Values estimated by a neural network for materials that may not exist (not simulated directly)

With ML-r2SCAN+rVV10, we obtain for the Ti3C2Cl2/MoSi2N4 monolayer junction an unrelaxed work of adhesion of 0.3 J m-2.

Calculations on an amorphous SiO2/HfO2 stack with an oxide layer whose cations are 75% aluminum and 25% tellurium with ML-DFT-r2SCAN (remark: a learned potential made the glass; this method failed a lab check; the HfO2 is largely crystalline) yield a threshold voltage shift of -0.07 V.